According to ML-r2SCAN+rVV10, amorphous Hf0.71Ta0.29O1.05N0.73 (remark: a learned potential made the glass) has a density of 9.82 g/cm^3.

At the ML-r2SCAN+rVV10 level, zinc-blende BeTe(110) on cubic V3Sb(110) (remark: this method failed a lab check) shows a work of separation of 2.86 J m⁻².

According to ML-r2SCAN, the a-SiO2/a-HfO2 interface with Al–Nd oxide interlayer (cation ratio 75:25) (remark: a learned potential made the glass; this method failed a lab check; the HfO2 is largely crystalline) has a V_t shift of -0.125 V.

According to ML-r2SCAN, the dilute limit of Cu doping in tetragonal Ga (#139) has a heat of solution with respect to the pure elemental solute of 0.25 eV.

At the ML-r2SCAN+rVV10 level, Pm-3m NdHg(111) on Imma SiB3(110) (remark: this method failed a lab check) shows a work of separation of 2.64 J m⁻².

At the ML-r2SCAN and r2SCAN+rVV10 level, BiSbS3 (Pnma) shows an ε_s of 61.5.

According to ML-r2SCAN+rVV10, bilayer CrTeBr (remark: this method failed a lab check) has a work of separation of 0.248 J m⁻².

According to ML-r2SCAN, cubic Mg3Ir12Se8B6 (#225) has an estimated band gap of 0.00 eV.